Estimates for ideal, clean interfaces

MoN(10-10) (P63mc)/WC(10-10) (P-6m2) junction; surrogate r2SCAN+rVV10; work of separation W_sep 4.22 J m⁻²
TiN(100) (Fm-3m)/AuZn(110) (Pm-3m) junction; surrogate r2SCAN+rVV10; work of separation W_sep 1.53 J m⁻²
Pnma IrGe(001) on P-6m2 ZrTe(11-20); surrogate r2SCAN+rVV10; work of separation W_sep 2.19 J m⁻²
W2C(010) (Pbcn)/ScSi(001) (Cmcm) junction; surrogate r2SCAN+rVV10; work of separation W_sep 3.4 J m⁻²